Product: SnGe2Rh2 (#139)
ML-estimated lattice constant a: 4.973 Angstrom